Machine-learning estimates, not calculations

Within ML-predicted HSE06, the F interstitial in charge state -1 in bixbyite Sc2O3 is found to have an energy barrier for diffusion (excluding formation) of 1.57 eV.

Interstitial arsenic diffusion in YOF (R-3m) (rhombohedral, charge +1) was studied in ML-estimated r2SCAN, where its kinetic barrier to long-range diffusion equals 1.45 eV.

Within surrogate r2SCAN, the P interstitial with charge -1 in AlAs (zinc-blende) is found to have a migration barrier of 0.89 eV.

C substituting O and migrating via a O vacancy [+2] in Al2O3 (C2/m) (θ-phase) was studied in estimated HSE06, where its migration barrier equals 2.78 eV.

Within ML-predicted r2SCAN, the interstitial Fe atom [+3] in LiTaO3 (rhombohedral) is found to have an activation energy for migration of 1.77 eV.

Within ML-estimated r2SCAN, interstitial Sb atoms in charge state +3 in CaF2 (Fm-3m) (fluorite-type) is found to have a migration barrier of 1.94 eV.

N on the O site paired with a O vacancy, q = +3 in ZrO2 (P42/nmc) (tetragonal) was studied in ML-r2SCAN, where its migration barrier equals 0.98 eV.

Within ML-estimated HSE06, Sb_Be + V_Be complex in charge state -1 in BeO (P63mc) (wurtzite) is found to have a migration barrier of 2.58 eV.

Within surrogate r2SCAN, the In interstitial [+3] in monoclinic HfO2 is found to have a kinetic barrier to long-range diffusion of 2.35 eV.

Interstitially diffusing C with charge -2 in Cu2O (cuprite) was studied in ML-estimated HSE06, where its hopping barrier for long-range diffusion equals 1.4 eV.

Interstitial Co atoms with charge +2 in 4H-SiC was studied in surrogate r2SCAN, where its migration barrier equals 2.25 eV.

Bi atom at an interstitial site [+3] in WS2 (bulk 2H) was studied in ML-HSE06, where its rate-limiting migration barrier equals 1.59 eV.

Interstitial Cl diffusion in Y2O3 (Ia-3) (bixbyite, charge +1) was studied in ML-HSE06, where its rate-limiting migration barrier equals 1.81 eV.

Within estimated r2SCAN, Y in interstitial configuration carrying total charge +3 in ZnS (F-43m) (zinc-blende) is found to have a kinetic barrier to long-range diffusion of 1.38 eV.

Ca(Cd) diffusing via V(Cd) with charge -2 in CdTe (F-43m) (zinc-blende) was studied in estimated r2SCAN, where its activation energy for migration equals 1.3 eV.

Within estimated HSE06, interstitially diffusing Al in charge state -1 in ZnTe (zinc-blende) is found to have a migration barrier of 0.85 eV.